Predictions of a model fitted to DFT for known or invented materials.

Compound & Space group & Case & Functional & Remark & Result \\
\hline
Sc$_2$Se$_3$ & C2/m & lanthanum dopant on a scandium site, in the growth that favours it most & ML-r2SCAN with HSE06 band edges & further charges may be stable & formation energy at the VBM for charge state +1 1.47 eV \\
Mn$_3$SnCdO$_8$ & Cm & - & ML-r2SCAN+U & - & estimated minimum direct energy gap 1.07 eV \\
ThSi$_4$B$_{18}$C & C2/m & - & ML-DFT (r2SCAN) & - & r2SCAN band gap without spin-orbit coupling 1.53 eV \\
WFeLaSrO$_6$ & P2$_1$/m & - & ML-r2SCAN+U & - & largest local moment 3.46 μB \\